Estimates, from a fitted model

For each compound: ML-estimated elastic constant C12 [GPa]; ML-estimated linear expansion coefficient [ppm/K]; ML-estimated Vickers hardness H_V [GPa]; ML-estimated isotropic shear modulus [GPa]
Au0.05Mo0.95 is 182 6.4 4.3 102
B2O7Pb2 is 79 10 6.2 44.7
Cl2CsK is 7.9 40 0.15 8.5
Fd-3m Ce2O7Ti2 is 117 10 10 79
Be6Tc2Sn3O16 is 131 7.5 11 92
I4/mmm HoMn2Cl2N is 41.1 16 4.0 31.3
Ga2Ti is 73 14 4.0 70
Gd3O6Sc is 100 9 9 67
Co0.85Pt1.15 is 132 13 2.5 91
Ba3Cd2F20Pd3 is 35.8 18 2.6 21.0
CsDyO2 is 59 12 4.4 45.7
Cs4Mn2Se8Si is 10.5 26 1.2 7.7
Cl2CsRb is 7.9 42 0.16 8.5
Mg17Yb2 is 18.7 22 1.6 23.1
Bi7Mo3 is 46.1 15 1.7 25.4
Sb3.6Te3.4Mo3 is 60 10 4.6 58